## CoSb(PO4)2 in P-3, trigonal
ML-r2SCAN shifted to the HSE06 gap results
theoretical maximum power conversion efficiency of a 0.5 μm thick solar cell from direct absorption: 0.5 %

## zinc silicon arsenide in I-42d, tetragonal
ML-r2SCAN meta-GGA results
electron polaron effective mass: 0.317 m₀

## Ba2WN3 in P-1, triclinic
ML-r2SCAN + spin-orbit coupling results
VB spin splitting: 0.00 meV

## In5Mg2 in Amm2, orthorhombic
ML-r2SCAN meta-GGA results
interband imaginary permittivity ε″ at 5 eV: 1.03